# Approximate values from a learned model for materials that may not exist (not calculations)

Y6P2TeS3 (C2/m), (11-2) surface by ML-r²SCAN => surface formation energy 0.7 J m⁻²
ScCo12B14 (No. 11), (001) facet by ML-r²SCAN => surface formation energy 2.5 J m⁻²
TlC6OF5 (P-1), (101) surface by ML-r²SCAN => surface formation energy 0.1 J m⁻²
Mg2AuAlSe4 (No. 11), (20-1) facet by ML-r²SCAN => surface formation energy 0.3 J m⁻²
Zr2CrAl (No. 225), (100) facet by ML-r²SCAN => surface formation energy 1.8 J m⁻²
Li6Ba2Zr (No. 12), (20-1) facet by ML-r2SCAN+rVV10 => surface formation energy 0.5 J m⁻²
BaSbSe2 (R-3m), (0001) surface by ML-r²SCAN => surface formation energy 0.1 J m⁻²
dititanium carbide (Ti2C) (No. 62), (010) facet by ML-r²SCAN => surface formation energy 2.5 J m⁻²
strontium phosphide (Sr3P2) (No. 164), (0001) facet by ML-r2SCAN+rVV10 => surface formation energy 0.5 J m⁻²
molybdenum trioxide (MoO3) (No. 161), (02-21) facet by ML-r²SCAN => surface formation energy 0.5 J m⁻²
YSb3Se6 (P21/m), (001) surface by ML-r2SCAN+rVV10 => surface formation energy 0.2 J m⁻²
K2MoOF6 (No. 8), (11-1) facet by ML-r2SCAN+U+rVV10 => surface formation energy 0.3 J m⁻²